Q: What does ML-r2SCAN+rVV10 give for amorphous Sr-La-Bi-Zr-O (cation ratio Sr:La:Bi:Zr = 53:28:12:7) (remark: a learned potential made the glass)?
A: The Young's modulus E is 58 GPa.

Task: estimate the ML-r2SCAN+rVV10 result for amorphous Si54N25H21 at 2.238 g/cm³ (remark: a learned potential made the glass).
Answer: Young's modulus E 107 GPa

Task: estimate the ML-r2SCAN+rVV10 result for amorphous Si17.8Zr16.4O60.5N5.3 (remark: a learned potential made the glass).
Answer: Young's modulus E 98 GPa

Q: What does ML-r2SCAN+rVV10 give for amorphous Al20B11.1Y7.6Sc5.8O32.7N22.7 (remark: a learned potential made the glass)?
A: The Young's modulus E is 131 GPa.